Crystal	Theory	Remark	Hole injection barrier [eV]
film of monoclinic Ta2Se3(10-1) on orthorhombic BaZnF4(010)	ML-r2SCAN+rVV10 with HSE06 band edges	this method failed a lab check	5.25
film of D0a TaNi3(010) on rhombohedral KErS2(10-14)	ML-r2SCAN+rVV10 with HSE06 band edges	this method failed a lab check; 4f levels left out	2.43
film of γ′-Cu3Al(001) on rhombohedral CaCO3(10-14)	ML-r2SCAN+rVV10 with HSE06 band edges	this method failed a lab check	3.94
film of orthorhombic W2C(101) on SnSe(100) [Pnma]	ML-r2SCAN+rVV10 with HSE06 band edges	this method failed a lab check	0.84
P6/mmm YGa2(10-11) on P63/m Si3N4(0001)	ML-r2SCAN+rVV10 with HSE06 band edges	this method failed a lab check	1.98
film of cubic LaPt2(110) on tetragonal AlInP2(100) [zincblende (110)]	ML-r2SCAN+rVV10 with HSE06 band edges	this method failed a lab check	1.10
film of fcc Ag(110) on cubic RbCl(100)	ML-r2SCAN+rVV10 with HSE06 band edges	this method failed a lab check	4.12
film of monoclinic TaSb2(10-1) on tetragonal CuAlSe2(101)	ML-r2SCAN+rVV10 with HSE06 band edges	this method failed a lab check	0.96
P63/mmc Zr2InN(0001) on P-421m BaTe3(100)	ML-r2SCAN+rVV10 with HSE06 band edges	this method failed a lab check	0.50
film of fcc Ag(111) on cubic Mg3NF3(100)	ML-r2SCAN+rVV10 with HSE06 band edges	this method failed a lab check	2.96
film of fluorite-type NiSi2(111) on cubic AlAs(110)	ML-r2SCAN+rVV10 with HSE06 band edges	this method failed a lab check	1.11
Pm-3m YZn(110) on Cm B4C(010)	ML-r2SCAN+rVV10 with HSE06 band edges	this method failed a lab check	1.68
film of fcc Al(110) on rhombohedral GaBO3(10-14)	ML-r2SCAN+rVV10 with HSE06 band edges	this method failed a lab check	4.81
P-3m1 TiTe2(0001) on P212121 BaSiO3(001)	ML-r2SCAN+rVV10 with HSE06 band edges	this method failed a lab check	1.85
film of rhombohedral Ni3S2(10-11) on cubic ScN(100)	ML-r2SCAN+rVV10 with HSE06 band edges	this method failed a lab check	0.71
film of bcc Na(100) on cubic ZnS(110)	ML-r2SCAN+rVV10 with HSE06 band edges	this method failed a lab check	2.45
film of Heusler Co2MnGe(110) on trigonal La2O2Se(0001)	ML-r2SCAN+rVV10 with HSE06 band edges	this method failed a lab check	1.93
Pm-3m RuAl(111) on Fd-3m MgAl2O4(110)	ML-r2SCAN+rVV10 with HSE06 band edges	this method failed a lab check	3.98
film of fcc Ag(111) on monoclinic Ba2ZnO3(001)	ML-r2SCAN+rVV10 with HSE06 band edges	this method failed a lab check	2.51
P63/mmc Ti2AlN(10-10) on I4/mmm Bi2O2Se(101)	ML-r2SCAN+rVV10 with HSE06 band edges	this method failed a lab check	1.53
film of hexagonal Zr(10-10) on tetragonal Ba4Sb2O(001)	ML-r2SCAN+rVV10 with HSE06 band edges	this method failed a lab check	0.95
film of hexagonal Ru(0001) on cubic CaO(100), lattice match 2	ML-r2SCAN+rVV10 with HSE06 band edges	this method failed a lab check	2.76
film of L12 VIr3(110) on hexagonal WS2(0001)	ML-r2SCAN+rVV10 with HSE06 band edges	this method failed a lab check	0.89
Pnma Ir3Si4(100) on C2/c Nb2O5(100)	ML-r2SCAN+rVV10 with HSE06 band edges	this method failed a lab check	3.86